Estimates, from a fitted model

For each compound: ML-estimated elastic constant c11 [GPa]; ML-estimated characteristic Debye temperature [K]; ML-estimated average volume per atom [Å³ per atom]
TaGaRh, 315 282 15.16
As1 O4 V1 (No. 141), 194 443 11.99
Nb1 Sb1, 215 341 20.7
Hf1 Se8 W2 (No. 198), 58 164 27.9
Au3 Ta1, 267 218 16.83
Ge1 Rh3, 324 343 13.79
Bi3 O12 Sb5, 59 248 16.56
Au1 F5 I2 Sr2, 57 183 21.7
Fe0.9Mn0.1, 206 437 12.03
Yb0.85Sc0.15, 29.6 123 38.4
W3In5.82Te1.18, 137 197 21.9
Fm-3m Ag0.97Au0.03, 126 224 17.07
B2 C1 Er1 Fe2, 324 481 10.72
Eu1 I3, 31.7 116 39.8
La0.7V0.3, 49.5 158 29.6
MgP2, 76 412 22.4